Surrogate-model predictions

GaN, complex of interstitial potassium and interstitial vanadium / ML-estimated HSE (remark: shallow levels aren't counted) / (4+/3+) level relative to the valence band maximum: 0.86 eV
cuprite Cu2O, complex of an As_O substitution and a hydrogen atom at an interstitial site / estimated HSE06 (remark: shallow levels aren't counted) / E(+1/0) − E_VBM: 0.19 eV
diamond, Ag at a C site next to Mg at a C site / estimated HSE06 (remark: shallow levels aren't counted) / transition level above valence band (-2/-3): 5.07 eV
2H-AlN, Mg-on-Al substitution directly beside Sc at a site normally held by Al / estimated HSE06 (remark: shallow levels aren't counted) / transition level above valence band (0/-1): 0.72 eV